Task: estimate the ML-DFT-HSE06 result for S-site F in monoclinic Ca₂P₂S₆ (space group P2₁/c, No. 14) (remark: further charges may be stable).
Answer: ε(0/-) − E_v 1.93 eV

Q: What does ML-DD-RSH-CAM give for C on Sb's site in Sr3Ga3SbSi2O14 (space group P321) (remark: further charges may be stable)?
A: The ε(0/-) − E_v is 3.49 eV.

Task: estimate the ML-r2SCAN with HSE06 band edges result for the Pt₂Te₃/Si (111) interface (remark: this method failed a lab check).
Answer: Schottky barrier height for electrons 0.67 eV

Task: estimate the ML-DFT-r2SCAN result for non-crystalline Sc₂O₃–TiO₂ (58.7 mol% Sc₂O₃, 41.3 mol% TiO₂) (remark: a learned potential made the glass).
Answer: estimated bandgap energy with band tails included 3.34 eV